## ZnRh2Se4 (Fd-3m), interstitial Rh
ML-DD-RSH-CAM results
remark: further charges may be stable
(0/+) defect level above the top of the valence band: 0.77 eV

## K4BaSi3O9 (Ama2, No. 40), K-site Ni
ML-r2SCAN with HSE06 band edges results
remark: further charges may be stable
(0/+) defect level above the top of the valence band: 2.97 eV

## Ca3BiAs (Pm-3m, No. 221), As monovacancy
ML-DD-RSH-CAM results
remark: further charges may be stable
(0/+) defect level above the top of the valence band: 0.83 eV

## NaPrTe2 (Fd-3m, No. 227), Pr-site vanadium
ML-r2SCAN+rVV10 with HSE06 band edges results
remark: further charges may be stable; 4f levels left out
(0/+) defect level above the top of the valence band: 0.17 eV

## P2O5 (Fdd2), N on O's site
ML-r2SCAN with HSE06 band edges results
remark: further charges may be stable
(0/+) defect level above the top of the valence band: 0.76 eV

## Si3N4 (P31c, No. 159), N-site C
ML-r2SCAN with HSE06 band edges results
remark: further charges may be stable
(0/+) defect level above the top of the valence band: 1.31 eV

## BaCdO2 (P21/m, No. 11), O monovacancy
ML-HSE06 hybrid DFT results
remark: further charges may be stable
(0/+) defect level above the top of the valence band: 2.03 eV

## ZnGeAs2 (I-42d), Mo on Ge's site
ML-HSE06 hybrid DFT results
remark: further charges may be stable
(0/+) defect level above the top of the valence band: 0.05 eV

## Ba3Al2As4 (C2/c), interstitial As
ML-r2SCAN+rVV10 with HSE06 band edges results
remark: further charges may be stable
(0/+) defect level above the top of the valence band: 0.39 eV

## MgSe2O5 (Pbcn), F on O's site
ML-HSE06 hybrid DFT results
remark: further charges may be stable
(0/+) defect level above the top of the valence band: 2.25 eV

## TbPO4 (I41/amd), V on Tb's site
ML-HSE06 hybrid DFT results
remark: further charges may be stable; 4f levels left out
(0/+) defect level above the top of the valence band: 1.25 eV

## Ga4B6O15 (R3, No. 146), Ga-site Ni
ML-HSE06 hybrid DFT results
remark: further charges may be stable
(0/+) defect level above the top of the valence band: 0.80 eV

## Ag2Al2SeS3 (C2), Tm on Ag's site
ML-HSE06 hybrid DFT results
remark: further charges may be stable; 4f levels left out
(0/+) defect level above the top of the valence band: 2.49 eV

## PtN2S2 (C2/m, No. 12), H interstitial defect
ML-HSE06 hybrid DFT results
remark: further charges may be stable
(0/+) defect level above the top of the valence band: 1.58 eV

## MgZnSe2 (Pmn21, No. 31), Mg-site Fe
ML-r2SCAN+rVV10 with HSE06 band edges results
remark: further charges may be stable
(0/+) defect level above the top of the valence band: 0.90 eV

## SrTiN2 (P4/nmm), interstitial H
ML-r2SCAN with HSE06 band edges results
remark: further charges may be stable
(0/+) defect level above the top of the valence band: 1.95 eV